# Output of a DFT surrogate for possibly hypothetical materials (not calculations)

Formula  Space group  Method  Remark  Highest-frequency Γ mode without LO–TO splitting [cm⁻¹]
monoclinic Ga3SiCN3  Pm, monoclinic  ML-r²SCAN  without LO-TO splitting  832